Estimated by a model fitted to DFT

Si2N2O (space group #36), Sc interstitial migration, orthorhombic, q = +3 by ML-r2SCAN meta-GGA -> migration barrier 1.06 eV
TiN (space group Fm-3m), Cu migration by the vacancy mechanism, rock-salt, on N's site, paired with a vacancy of N by ML-predicted r2SCAN meta-GGA -> migration barrier 3.28 eV
Al2O3 (space group #12), As interstitial migration, θ-phase, q = +5 by ML-predicted r2SCAN meta-GGA -> migration barrier 2.09 eV
Y3Al5O12 (space group Ia-3d), Se migration by the vacancy mechanism, garnet, on O's site, paired with a vacancy of O, charge 0 by ML-predicted r2SCAN meta-GGA -> migration barrier 3.58 eV
WS2 (space group #194), Ta interstitial migration, bulk 2H, q = +2 by ML-estimated HSE06 hybrid DFT -> migration barrier 1.55 eV
CaF2 (space group #225), Hf interstitial migration, fluorite-type, q = +1 by ML-HSE06 hybrid DFT -> migration barrier 2.01 eV
In2O3 (space group #206), vacancy-mediated C diffusion on the In sublattice, bixbyite, q = -2 by ML-predicted r2SCAN meta-GGA -> migration barrier 2.51 eV
ZrSiO4 (space group I41/amd), Ca migration by the interstitial mechanism, zircon-type, charge +2 by ML-r2SCAN meta-GGA -> migration barrier 0.25 eV
La2O3 (space group #164), Cl interstitial migration, hexagonal, q = +1 by surrogate r2SCAN meta-GGA -> migration barrier 1.15 eV
CdTe (space group F-43m), C migration by the vacancy mechanism, zinc-blende, on Cd's site, paired with a vacancy of Cd, charge -2 by ML-predicted r2SCAN meta-GGA -> migration barrier 1.96 eV
BN (space group #194), K interstitial migration, hexagonal, q = +1 by ML-estimated HSE06 hybrid DFT -> migration barrier 0.35 eV
GaN (space group P63mc), Zr migration by the interstitial mechanism, wurtzite, charge +2 by ML-predicted r2SCAN meta-GGA -> migration barrier 1.8 eV
TiO2 (space group P42/mnm), F migration by the vacancy mechanism, rutile, on O's site, paired with a vacancy of O, charge +3 by estimated r2SCAN meta-GGA -> migration barrier 0.97 eV
HfO2 (space group Pca21), Fe migration by the vacancy mechanism, polar orthorhombic, on Hf's site, paired with a vacancy of Hf, charge 0 by ML-predicted HSE06 hybrid DFT -> migration barrier 2.77 eV
Si (space group #227), vacancy-mediated Cr diffusion on the Si sublattice, diamond-cubic, q = 0 by surrogate r2SCAN meta-GGA -> migration barrier 1.47 eV
SiC (space group #186), Bi interstitial migration, 4H, q = +3 by ML-estimated r2SCAN meta-GGA -> migration barrier 3.35 eV
GaSb (space group #216), vanadium interstitial migration, zinc-blende, q = +2 by ML-predicted r2SCAN meta-GGA -> migration barrier 1.23 eV
InP (space group #216), He interstitial migration, zinc-blende, q = 0 by ML-r2SCAN meta-GGA -> migration barrier 0.77 eV
LiTaO3 (space group R3c), Hf migration by the interstitial mechanism, rhombohedral, charge +2 by ML-estimated r2SCAN meta-GGA -> migration barrier 1.89 eV
ZrO2 (space group #137), Pt interstitial migration, tetragonal, q = 0 by ML-r2SCAN meta-GGA -> migration barrier 1.54 eV
TaN (space group #187), vacancy-mediated Mg diffusion on the N sublattice, WC-type by ML-estimated r2SCAN meta-GGA -> migration barrier 4.69 eV
BAs (space group #216), Ru interstitial migration, zinc-blende, q = 0 by ML-predicted r2SCAN meta-GGA -> migration barrier 1.5 eV
GeO2 (space group #136), Ca interstitial migration, rutile, q = +2 by ML-predicted r2SCAN meta-GGA -> migration barrier 0.45 eV
WSe2 (space group #194), Br interstitial migration, bulk 2H, q = +1 by surrogate r2SCAN meta-GGA -> migration barrier 0.92 eV
MoS2 (space group #194), Cu interstitial migration, bulk 2H, q = +2 by estimated HSE06 hybrid DFT -> migration barrier 0.61 eV
AlAs (space group F-43m), Ge migration by the interstitial mechanism, zinc-blende, charge +1 by ML-estimated r2SCAN meta-GGA -> migration barrier 1.01 eV
SiO2 (space group #154), C interstitial migration, α-quartz, q = -2 by ML-estimated r2SCAN meta-GGA -> migration barrier 2.07 eV
ZnTe (space group #216), vacancy-mediated Si diffusion on the Te sublattice, zinc-blende, q = 0 by ML-estimated HSE06 hybrid DFT -> migration barrier 1.73 eV
SiGe (space group F-43m), Co migration by the interstitial mechanism, ordered zinc-blende, charge -1 by ML-HSE06 hybrid DFT -> migration barrier 0.59 eV
NiSi (space group #62), vacancy-mediated N diffusion on the Si sublattice, orthorhombic by ML-estimated r2SCAN meta-GGA -> migration barrier 1.68 eV
Au (space group #225), vacancy-mediated C diffusion on the Au sublattice, fcc by estimated r2SCAN meta-GGA -> migration barrier 0.45 eV
YF3 (space group #62), Ge interstitial migration, orthorhombic, q = +2 by surrogate r2SCAN meta-GGA -> migration barrier 1.33 eV